Predictions of a model fitted to DFT for possibly hypothetical materials.

compound; symmetry; case; theory; remark; result
Cu4NiGe3O8; Pmn21; -; ML-DFT-HSE06; -; predicted band gap 1.5 eV
MgCa2O3; P-3m1; (10-12) surface; ML-DFT-r2SCAN; -; ionization energy 4.4 eV
junction between Ca0.5Sr0.5TiO3 and CaGe0.5Sn0.5O3 (substrate: CaHfO3(001)); -; -; an ML model of a dielectric-dependent hybrid + SOC; this method failed a lab check; electron barrier from the first layer into the second -0.1 eV
TiNb2C2; R-3m; -; ML-DFT (LDA); -; formation energy -0.8 eV/atom
HoAs(100) [Fm-3m] on AlInP2(100) [P-4m2] [zincblende (110)], coincidence cell 2; -; -; ML-r²SCAN+rVV10; this method failed a lab check; work of separation 0.7 J/m²
Sc4Ge4NO2F27; Pm; (11-2) surface; ML-r²SCAN+rVV10; -; surface energy 0.5 J/m2
alpha-magnesium sulfate (110); -; from the bulk band edges; ML-DFT-HSE06; -; ionization energy 10.2 eV
HfTi3Sn2P; P-62m; -; ML-DFT-r2SCAN; -; bulk modulus 124 GPa
amorphous B2O3–TiO2 (41.8 mol% B2O3, 58.2 mol% TiO2); -; -; ML-r²SCAN+rVV10; a learned potential made the glass; Young's modulus 65 GPa
V2GeCl4; P-1; -; ML-r²SCAN+rVV10; -; shear modulus 11 GPa
In0.5Ga0.5P/AlAs on Zn0.875Cd0.125Se(001); -; -; ML-HSE06 + SOC; this method failed a lab check; electron barrier from the first layer into the second 0.0 eV
Ni3S2(10-11) [R32] on ZnS(110) [F-43m]; -; -; ML-r²SCAN+rVV10; this method failed a lab check; work of separation 0.6 J/m²
BiTi on amorphous HfO2; -; -; ML-DFT-r2SCAN; "a learned potential made the glass; this method failed a lab check"; effective work function 3.7 eV
amorphous ZnO–GeO2–Ga2O3 (76.1 mol% ZnO, 22.3 mol% GeO2, 1.5 mol% Ga2O3); -; -; ML-r²SCAN+rVV10; a learned potential made the glass; formation energy -1.6 eV/atom
Zr(10-10) [P63/mmc] on CuGaSe2(110) [I-42d]; -; -; ML-r²SCAN+rVV10; this method failed a lab check; work of separation 2.7 J/m²
GeSbSe (111); C2/m; -; ML-r²SCAN+rVV10; -; surface energy 0.3 J/m2
amorphous SiO2–MgO–Al2O3 (69.8 mol% SiO2, 26 mol% MgO, 4.2 mol% Al2O3); -; -; ML-DFT-r2SCAN; a learned potential made the glass; formation energy -2.9 eV/atom
ZnGaAlSiN4; Pc; -; ML-DFT-HSE06; -; electronic permittivity 4.6
Pd(001) on NaCl(110) (rock salt structure); -; -; ML-r²SCAN+rVV10 with HSE06 band edges; -; electron barrier 2.9 eV
Rb2WBr4Cl2; C2/m; -; ML-r²SCAN+U+rVV10; -; mean electron effective mass 5 m_e
amorphous Si90Ti10 oxynitride with 18% N; -; -; ML-DFT-r2SCAN; a learned potential made the glass; predicted gap with tail states 2.3 eV
amorphous HfO2–TiO2–B2O3–Al2O3 (45.7 mol% HfO2, 40 mol% TiO2, 8.6 mol% B2O3, 5.7 mol% Al2O3); -; -; ML-r²SCAN+rVV10; a learned potential made the glass; Young's modulus 125 GPa
ScGaBi; P-1; -; ML-r²SCAN+rVV10; -; shear modulus 33 GPa
Li(110) on top of YTaO4(010); -; -; ML-r²SCAN+rVV10 with HSE06 band edges; -; electron barrier 0.7 eV
CdHgTe2; Pmn21; Cd_Hg center, in the growth that favours it most; ML-r²SCAN+rVV10 with HSE06 band edges; further charges may be stable; formation energy with Fermi level in mid gap 0.0 eV
SrHCl(001) [P4/nmm] on K2PdCl6(110) [Fm-3m]; -; -; ML-r²SCAN+rVV10; this method failed a lab check; work of separation 0.2 J/m²
TiN(001) on ZrO2(−111) (baddeleyite structure); -; -; ML-r²SCAN+rVV10 with HSE06 band edges; -; electron barrier 0.9 eV
amorphous Hf0.76Al0.24O0.94N0.63; -; -; ML-r²SCAN+rVV10; a learned potential made the glass; density 8.8 g/cm³
crystalline HfZrN2 gate on amorphous ZrO2; -; -; ML-DFT-r2SCAN; a learned potential made the glass; unrelaxed work of separation 2.4 J/m²
W5Si3 on a Si(100) substrate, with Ag segregated at the interface; -; -; ML-r²SCAN with HSE06 band edges; this method failed a lab check; electron barrier 0.6 eV
Pt3Te4 on an AlGaN2(000-1) substrate; -; -; ML-r²SCAN with HSE06 band edges; this method failed a lab check; electron barrier 3.2 eV
amorphous Al54Ti31Ta15 oxide; -; -; ML-r²SCAN+rVV10; a learned potential made the glass; density 4.4 g/cm³